Surrogate-model predictions

| Crystal | Functional | Remark | Ideal work of separation (W_sep) [J/m^2] |
|---|---|---|---|
| Pm-3m PaIr3(110) on Pnma LaYO3(100) | ML-r2SCAN+rVV10 | this method failed a lab check: work of separation | 2.72 |
| Pnma YCuS2(100) on I4_1/amd LuVO4(110) | ML-r2SCAN+rVV10 | - | 0.69 |
| Im-3m Cr(110) on R-3m CuFeO2(01-12) | ML-r2SCAN+rVV10 | this method failed a lab check: work of separation | 2.18 |
| Pm-3m HoRh(110) on Cmc2_1 BaZnF4(010) | ML-r2SCAN+rVV10 | this method failed a lab check: work of separation | 1.06 |
| Pm-3m VIr3(111) on P63/mmc SrIn2P2(0001) | ML-r2SCAN+rVV10 | this method failed a lab check: work of separation | 2.75 |
| R-3c Ti2O3(01-12) on Pnma Ca2Sn(001) | ML-r2SCAN+rVV10 | this method failed a lab check: work of separation | 1.35 |
| P4_2/mnm CrO2(101) on P2_1/c LaVO4(011) | ML-r2SCAN+rVV10 | this method failed a lab check: work of separation | 1.03 |
| P4/nmm CuMnAs(001) on Fm-3m TbTe(100) | ML-r2SCAN+rVV10 | - | 1.75 |
| P6/mmm TiB2(10-11) on Cmcm YGe(001) | ML-r2SCAN+rVV10 | - | 2.1 |
| I4/mmm MoSi2(001) on Pmmn Cu3Al(001) | ML-r2SCAN+rVV10 | - | 2.91 |
| C2/m Ni3Sn4(20-1) on P6/mmm Li3N(10-10) | ML-r2SCAN+rVV10 | this method failed a lab check: work of separation | 1.25 |
| Cmcm YSi(111) on P-3m1 MgBe2N2(10-11) | ML-r2SCAN+rVV10 | this method failed a lab check: work of separation | 0.8 |
| Fm-3m Cu(110) on Pm-3m CsPbF3(100) | ML-r2SCAN+rVV10 | this method failed a lab check: work of separation | 0.75 |
| Cmcm YGe3(021) on P4/nmm HfSiS(001) | ML-r2SCAN+rVV10 | - | 0.49 |
| P-6m2 WC(10-10) on Fd-3m ZnAl2O4(100) | ML-r2SCAN+rVV10 | this method failed a lab check: work of separation | 1.65 |
| P63/mmc TiSe(10-10) on Cmc21 Ag2GeS3(100) | ML-r2SCAN+rVV10 | this method failed a lab check: work of separation | 1.04 |
| Cmcm TiSi2(001) on Fm-3m AcH2(110) | ML-r2SCAN+rVV10 | - | 1.26 |
| P6_3/mmc Mg(10-10) on I-42m V3S(101) | ML-r2SCAN+rVV10 | - | 2.07 |
| Pnma ScAlO3(100) on R-3 MgTiO3(10-14) | ML-r2SCAN+rVV10 | - | 2.44 |
| P2_1/m TaSe3(001) on Pn-3m Ag2O(100) | ML-r2SCAN+rVV10 | this method failed a lab check: work of separation | 0.93 |
| Pm-3m YPd3(111) on P4/nmm HfSiS(001) | ML-r2SCAN+rVV10 | - | 1.44 |
| I4/mmm Y2BiO2(103) on P-62m SrP(10-10) | ML-r2SCAN+rVV10 | this method failed a lab check: work of separation | 1.05 |
| I4_1/amd Sn(101) on P-6m2 NbN(10-10) | ML-r2SCAN+rVV10 | - | 1.11 |
| Fm-3m Ag(100) on Fm-3m Li2Se(110) | ML-r2SCAN+rVV10 | this method failed a lab check: work of separation | 0.78 |
| C2/m Ni3Sn4(20-1) on Pmmn TaNi3(010) | ML-r2SCAN+rVV10 | - | 3.56 |
| Pm-3m ScAl3(110) on P4mm PbTiO3(100) | ML-r2SCAN+rVV10 | this method failed a lab check: work of separation | 2.2 |
| I4/mcm Ta2Si(112) on P6_3/mmc Re(0001) | ML-r2SCAN+rVV10 | - | 4.83 |
| Pnma TiSi(210) on P4/mbm Hf3Ge2(110) | ML-r2SCAN+rVV10 | - | 3.15 |
| C2/m CoGe(110) on P21/m Pt6Si5(001) | ML-r2SCAN+rVV10 | - | 3.54 |
| Pbcn W2C(010) on Pm-3m ZrRu(111) | ML-r2SCAN+rVV10 | - | 4.95 |
| Pm-3m SrHg(100) on P4/mbm Nb3Si2(100) | ML-r2SCAN+rVV10 | - | 2.07 |
| I-4 ZnGa2Te4(100) on P63/mmc InGaO3(11-20) | ML-r2SCAN+rVV10 | - | 0.53 |